Estimates for ideal, clean interfaces

{"formula": "TiSi₂(021) (Cmcm)/SiGe(110) interface", "xc": "ML-estimated r²SCAN+rVV10", "remark": "this method failed a lab check: work of separation", "work of separation [J/m²]": 2.02}
{"formula": "Hf₂Te(100)/Nb₅Ge₃(110) interface", "xc": "ML-estimated r²SCAN+rVV10", "work of separation [J/m²]": 2.57}
{"formula": "ZnCr₂O₄(100)/cubic CuI(100) interface", "xc": "ML-estimated r²SCAN+rVV10", "work of separation [J/m²]": 0.95}
{"formula": "NbSe₂(0001)/FeSi(110) interface", "xc": "ML-estimated r²SCAN+rVV10", "remark": "this method failed a lab check: work of separation", "work of separation [J/m²]": 1.13}
{"formula": "Mg(10-10)/ZrSe₃(001) interface", "xc": "ML-estimated r²SCAN+rVV10", "remark": "this method failed a lab check: work of separation", "work of separation [J/m²]": 0.98}
{"formula": "IrO₂(100)/Hf(0001) interface", "xc": "ML-estimated r²SCAN+rVV10", "work of separation [J/m²]": 6.53}
{"formula": "Pt₂Si(112)/CoAl₂O₄(110) interface", "xc": "ML-estimated r²SCAN+rVV10", "remark": "this method failed a lab check: work of separation", "work of separation [J/m²]": 1.47}
{"formula": "V₃Sb(110)/TaS₃(10-1) interface", "xc": "ML-estimated r²SCAN+rVV10", "work of separation [J/m²]": 3.68}
{"formula": "Fm-3m YSb(100) on P63mc MoN(10-10)", "xc": "ML-estimated r²SCAN+rVV10", "work of separation [J/m²]": 1.69}
{"formula": "AuSn₄(110)/Mo₂GaC(10-12) interface", "xc": "ML-estimated r²SCAN+rVV10", "work of separation [J/m²]": 1.94}
{"formula": "I4/mcm Fe2B(001) on Ia-3 In2O3(100)", "xc": "ML-estimated r²SCAN+rVV10", "remark": "this method failed a lab check: work of separation", "work of separation [J/m²]": 1.87}
{"formula": "R-3m Ba3P2O8(0001) on P21 Te2O5(10-1)", "xc": "ML-estimated r²SCAN+rVV10", "work of separation [J/m²]": 0.38}
{"formula": "I41/amd ThSiO4(110) on C2/m Zn2V2O7(111)", "xc": "ML-estimated r²SCAN+rVV10", "work of separation [J/m²]": 1.09}
{"formula": "Cmc21 Bi2SiO5(100) on Pnma PrScO3(100)", "xc": "ML-estimated r²SCAN+rVV10", "work of separation [J/m²]": 1.95}
{"formula": "Ta₂N(10-10)/Au(111) interface", "xc": "ML-estimated r²SCAN+rVV10", "work of separation [J/m²]": 3.13}
{"formula": "Cr(111)/SrCl₂(111) interface", "xc": "ML-estimated r²SCAN+rVV10", "remark": "this method failed a lab check: work of separation", "work of separation [J/m²]": 0.57}
{"formula": "FeAs₂(010)/AlInN₂(100) [wurtzite (11-20)] interface", "xc": "ML-estimated r²SCAN+rVV10", "work of separation [J/m²]": 1.58}
{"formula": "BP(110)/HfS₂(0001) interface", "xc": "ML-estimated r²SCAN+rVV10", "work of separation [J/m²]": 0.29}
{"formula": "P6/mmm SrAg5(0001) on Pm-3m NiAl(110)", "xc": "ML-estimated r²SCAN+rVV10", "work of separation [J/m²]": 2.2}
{"formula": "P63/mmc Hf(0001) on I4/mmm TiAl3(001)", "xc": "ML-estimated r²SCAN+rVV10", "work of separation [J/m²]": 4.12}
{"formula": "monoclinic MoO₂(010)/SrCl₂(111) interface", "xc": "ML-estimated r²SCAN+rVV10", "remark": "this method failed a lab check: work of separation", "work of separation [J/m²]": 0.6}
{"formula": "Mo₂N(001)/HgIn(01-12) interface", "xc": "ML-estimated r²SCAN+rVV10", "work of separation [J/m²]": 1.95}
{"formula": "interface between Rh(111) and rutile-structured MgF₂(110)", "xc": "ML-estimated r²SCAN+rVV10", "remark": "this method failed a lab check: a work of adhesion's change between two substrates", "work of separation [J/m²]": 0.6}
{"formula": "Bi(0001)/SnSe(100) (Pnma) interface", "xc": "ML-estimated r²SCAN+rVV10", "remark": "this method failed a lab check: work of separation", "work of separation [J/m²]": 0.38}
{"formula": "CuSe₂(001)/Pd₂Si(10-10) interface", "xc": "ML-estimated r²SCAN+rVV10", "work of separation [J/m²]": 1.88}
{"formula": "Cmce Ga(100) on P-3m1 TiTe2(0001)", "xc": "ML-estimated r²SCAN+rVV10", "work of separation [J/m²]": 0.5}
{"formula": "Pnnm NiSb2(110) on Fm-3m LaH2(110)", "xc": "ML-estimated r²SCAN+rVV10", "work of separation [J/m²]": 1.62}
{"formula": "MoN(10-10)/K₂PtS₂(011) interface", "xc": "ML-estimated r²SCAN+rVV10", "remark": "this method failed a lab check: work of separation", "work of separation [J/m²]": 0.74}
{"formula": "Fm-3m TiC(100) on Pnnm CuSe2(101)", "xc": "ML-estimated r²SCAN+rVV10", "work of separation [J/m²]": 1.11}
{"formula": "Lu(0001)/Na(111) interface", "xc": "ML-estimated r²SCAN+rVV10", "work of separation [J/m²]": 1.11}
{"formula": "LiTl(100)/MoP(10-11) interface", "xc": "ML-estimated r²SCAN+rVV10", "work of separation [J/m²]": 2.03}
{"formula": "Pt₂Si(112)/V₃Ge(110) interface", "xc": "ML-estimated r²SCAN+rVV10", "work of separation [J/m²]": 4.62}